{"compound": "Cs2ScTiO3N", "space_group": "P2_1/m, monoclinic", "method": "ML-r²SCAN+rVV10 shifted to the HSE06 gap", "predicted onset above band gap [eV]": 0.23}